Estimated by a model fitted to DFT

Formula; Method; Remark; Result
Pnma PtGe(001) on Ibam SiSe2(010); ML-estimated r2SCAN+rVV10; this method failed a lab check: work of separation; interface separation energy 0.35 J m-2
C2/m TiO(201) on Pm-3m CuAu3(110); ML-estimated r2SCAN+rVV10; -; interface separation energy 2.68 J m-2
I41md NbAs(103) on R-3m NaHF2(01-12); ML-estimated r2SCAN+rVV10; this method failed a lab check: work of separation; interface separation energy 0.51 J m-2
Pm-3m TiIr3(110) on R-3 Y6WO12(01-12); ML-estimated r2SCAN+rVV10; this method failed a lab check: work of separation; interface separation energy 2.14 J m-2
Ni(111)/LiCl(110) stack; ML-estimated r2SCAN+rVV10; this method failed a lab check: a work of adhesion's change between two substrates; work of interfacial separation per unit area 0.66 J m-2
SiTe2(0001)/V2AlC(10-10) interface; ML-estimated r2SCAN+rVV10; -; interface separation energy 1.3 J m-2
Cu2CdGeSe4(001)/CsPbCl3(100) interface; ML-estimated r2SCAN+rVV10; -; interface separation energy 0.42 J m-2
Zn(0001)/AgGaSe2(110) interface; ML-estimated r2SCAN+rVV10; this method failed a lab check: work of separation; interface separation energy 0.59 J m-2
Na(110)/BaNbO3(111) interface; ML-estimated r2SCAN+rVV10; -; interface separation energy 0.9 J m-2
CuGaS2(110)/CaF2(111) interface; ML-estimated r2SCAN+rVV10; -; interface separation energy 0.35 J m-2
P21/c Sr2B2O5(100) on P-3m1 Cs2PtC2(10-10); ML-estimated r2SCAN+rVV10; -; interface separation energy 0.54 J m-2
Fm-3m Cu(111) on I4/mcm Ta2Si(112); ML-estimated r2SCAN+rVV10; -; interface separation energy 3.68 J m-2
KH(100)/Sr3P4(100) interface; ML-estimated r2SCAN+rVV10; -; interface separation energy 0.43 J m-2
Fm-3m LaP(100) on Fm-3m SnF3(100); ML-estimated r2SCAN+rVV10; -; interface separation energy 0.85 J m-2
ScF3(110)/TlBr(110) interface; ML-estimated r2SCAN+rVV10; -; interface separation energy 0.75 J m-2
Yb(100)/cubic La(100) interface; ML-estimated r2SCAN+rVV10; -; interface separation energy 1.61 J m-2
TaP(101)/Cs(110) interface; ML-estimated r2SCAN+rVV10; -; interface separation energy 1.37 J m-2
Im-3m Mo(110) on Fm-3m BaSe(100); ML-estimated r2SCAN+rVV10; this method failed a lab check: work of separation; interface separation energy 1.17 J m-2
YH2(110)/CaTiO3(100) interface; ML-estimated r2SCAN+rVV10; this method failed a lab check: work of separation; interface separation energy 1.86 J m-2
TlCl(100)/RbF(100) interface; ML-estimated r2SCAN+rVV10; -; interface separation energy 0.26 J m-2
K(110) on PtSi(111) (MnP structure); ML-estimated r2SCAN+rVV10; this method has passed no lab check, and failed one on pairs that react; work of interfacial separation per unit area 1.35 J m-2
Os(0001)/SiC2N4(111) interface; ML-estimated r2SCAN+rVV10; this method failed a lab check: work of separation; interface separation energy 1.46 J m-2
P4/mmm TaRu(110) on P63mc CuI(10-10); ML-estimated r2SCAN+rVV10; this method failed a lab check: work of separation; interface separation energy 2.13 J m-2
P4/mmm FePt(101) on P3221 SiO2(10-10); ML-estimated r2SCAN+rVV10; this method failed a lab check: work of separation; interface separation energy 2.06 J m-2